Estimates, from a fitted model

Columns: ML-estimated mean atomic volume [Å^3]; ML-estimated Debye temperature [kelvin]
LiN: 9.28 580
Tl0.1Na0.9HoF4: 13.07 340
Sr$_{3}$Br$_{2}$O$_{2}$: 23.4 260
AlVCuO$_{4}$: 10.58 520
La$_{8}$B$_{7}$Pd$_{7}$ (P$\bar{1}$): 18.88 240
Ba$_{2}$Cr$_{7}$Ga$_{2}$Cu$_{2}$Sn$_{2}$O$_{22}$: 11.26 480
Ti$_{3}$Mn$_{10}$H$_{6}$C$_{4}$O$_{27}$: 10.53 440
AsN$_{2}$O: 14.52 290
SrNiCl$_{4}$: 24.0 220
K2TaBr6: 32.1 120
K2BiO20Cl5: 14.86 250
Mo$_{5}$SiGe$_{2}$: 14.65 500
FeH$_{8}$Br$_{2}$O$_{4}$: 11.51 280
Ho4Ge2S3O7: 14.87 380
H2SCl4 (C2/c): 20.6 180
Rb$_{8}$Al$_{10}$Mg: 34.3 200
BiFeTeO$_{6}$ (P$\bar{3}$1c): 12.82 390
Y$_{2}$Zn$_{2}$O$_{6}$F: 12.60 450
YbIn3B4O12: 10.64 500
ZrBr$_{4}$ (zirconium tetrabromide): 33.3 130
EuAl$_{3}$Zn$_{2}$O$_{8}$: 10.93 560
KGdMoH$_{2}$P$_{2}$O$_{7}$: 13.28 360
LiCrF$_{3}$: 11.11 440
DyTi$_{6}$SnO$_{11}$: 11.79 530
TlSnF$_{4}$: 17.48 170
BaLi$_{2}$Al$_{4}$Si$_{4}$O$_{16}$ (Iba2): 12.83 550
SbGe3ONS2F6: 17.43 230
HNb4Cs3P2O17: 15.29 350
Cd$_{3}$Mo$_{0.06}$Cr$_{0.94}$N$_{4}$: 14.27 360
Ce$_{8}$N$_{7}$Cl$_{7}$: 19.17 300
SnIn$_{4}$S$_{7}$: 23.1 230
Sr8In3.84Ag0.16Cu3N5: 22.4 260